Q: What does ML-DFT (r2SCAN) give for TiPtBa$_2$O$_6$ [I4/m]?
A: The max. polar LO freq. is 724 1/cm.

Task: estimate the ML-DFT (r2SCAN) result for RaLa2Y2Sc2HfO12 [P1].
Answer: max. polar LO freq. 698 1/cm

Q: What does ML-r²SCAN+U and HSE06 give for OsTi$_3$O$_8$ [P1]?
A: The max. polar LO freq. is 843 1/cm.

Task: estimate the ML-DFT (r2SCAN) result for Be$_2$HfY$_2$S$_5$O$_2$ [Pm].
Answer: max. polar LO freq. 800 1/cm

Task: estimate the ML-r²SCAN+rVV10 and r²SCAN result for SnMgAg$_2$S$_4$ [Pmn2$_1$].
Answer: max. polar LO freq. 390 1/cm

Q: What does ML-r²SCAN+rVV10 and r²SCAN give for Zn$_3$BaSe$_4$ [P3$_1$21]?
A: The max. polar LO freq. is 251 1/cm.

Task: estimate the ML-r²SCAN+rVV10 and r²SCAN result for Al$_4$Se$_3$S [P6$_3$mc].
Answer: max. polar LO freq. 463 1/cm

Q: What does ML-r²SCAN+rVV10 and r²SCAN give for Zn$_2$AsP [P2$_1$2$_1$2$_1$]?
A: The max. polar LO freq. is 369 1/cm.